ML-r2SCAN predicts that Zn<sub>3</sub>Sn (Fm-3m) has an energy of formation of 0.21 eV per atom.
ML-r2SCAN gives Ca<sub>3</sub>Si<sub>2</sub>As<sub>4</sub> (P2<sub>1</sub>/c) a predicted band gap of 1.19 eV.
ML-r²SCAN+D4 gives Ag<sub>3</sub>Bi<sub>3</sub>NpS<sub>8</sub> (01-12) (R-3m) an ionization potential of 5.04 eV.
ML-r2SCAN gives Y<sub>5</sub>Ag<sub>2</sub>Ga<sub>2</sub> (101) (Cmce) a surface energy of 1.13 J/m².
ML-r²SCAN+U and HSE06 predicts that Fr2KFeI6 (Fm-3m) has an electronic permittivity of 3.84.
ML-r²SCAN+rVV10 with HSE06 band edges gives 1L-SnO in contact with NiTe<sub>2</sub> (remark: this method failed a lab check) an electron barrier of 2.08 eV.
ML-r2SCAN predicts that Li<sub>2</sub>Zn<sub>3</sub>Ti<sub>3</sub>O<sub>4</sub>N<sub>4</sub> (P-4) (temperature: 300) has a mean lattice thermal conductivity with one isotope of each element at 300 K by the Boltzmann equation in r2SCAN of 13.1 W/(m K).
ML-HSE06 + SOC gives a ZnS/AlAs heterostructure, pseudomorphic on AlP(110) (remark: this method failed a lab check) an electron barrier from the first layer into the second of -0.30 eV.